Machine-learning estimates, not calculations

hexagonal La2O3, 1NN complex of Zr occupying one La site with substitutional Sn on the La site by estimated HSE06 (remark: shallow levels aren't counted) → (-2/-4) level measured from the valence band maximum 4.93 eV
ZrO2 [P21/c], substitutional S on the O sublattice diffusing with a O vacancy [-2], monoclinic by surrogate HSE06 → migration barrier 3.14 eV
germanium, vacancy on the Ge site beside a Ni atom occupying a Ge site by surrogate HSE06 → binding energy in the neutral charge state 1.04 eV
Si [Fd-3m], Ga on interstitial sites [0], diamond-cubic by estimated r2SCAN → rate-limiting migration barrier 1.2 eV
β-Si3N4, zirconium replacing a silicon atom next to an O_i interstitial by ML-predicted HSE06 → binding energy of the pair in charge state 0 0.95 eV
zinc-blende GaAs, O in interstitial configuration carrying total charge 0 by estimated HSE06 → migration enthalpy 1.96 eV
rutile SnO2 [P42/mnm], substitutional Mg on the Sn site paired with C substituting for O at nearest-neighbour distance by ML-predicted HSE06 → association energy for C_O(+6) + Mg_Sn(-2) → C_O–Mg_Sn(+4) 5.44 eV
rutile GeO2 [P42/mnm], Se atom occupying an O site beside Be replacing a Ge atom by ML-estimated HSE06 → binding energy (positive if they attract) (Be_Ge(-2) + Se_O(0) → Be_Ge–Se_O(-2)) 0.64 eV
zinc-blende InP, Si_In-F_i pair by estimated HSE06 → binding energy for Si_In(+1) + F_i(-1) → Si_In–F_i(0) 0.5 eV
diamond (C), Bi at a site normally held by C next to an interstitial F atom by ML-HSE06 → binding energy (attraction positive) for Bi_C(-1) + F_i(-1) → Bi_C–F_i(-2) -0.02 eV
β-Ga2O3, Te substituting for O with In substituting for Ga as its nearest neighbour by surrogate HSE06 → fixed-charge binding energy for In_Ga(0) + Te_O(+4) → In_Ga–Te_O(+4) 0.01 eV
fluorite CaF2, C_F substitution paired with titanium at a calcium site by estimated HSE06 → energy gain upon C_F(-2) + Ti_Ca(0) → C_F–Ti_Ca(-2) 1.12 eV